Predictions of a model fitted to DFT for known or invented materials (not simulated directly)

Crystal	Symmetry	System	Functional	Remark	Result
film of crystalline Mo3Ni on amorphous HfSiO4	-	-	ML-r²SCAN	a learned potential made the glass	work of separation W_sep without relaxation 1.73 J/m2
Sb4 Sn1 Te7	Cm	missing Sb atom, in the growth that favours it most	ML-r²SCAN+rVV10 with HSE06 band edges	further charges may be stable	defect formation energy E^f for a mid-gap Fermi level -0.30 eV
NaBS2	I-42d	temperature: 300	ML-r²SCAN+rVV10	-	direction-averaged phonon thermal conductivity of the isotopically pure crystal at 300 K from the Boltzmann transport equation with r2SCAN 2.36 W m⁻¹ K⁻¹
P63/mmc C(0001) on R3m MoS2(0001)	-	-	ML-r²SCAN+rVV10 with HSE06 band edges	this method failed a lab check	n-type barrier height 0.43 eV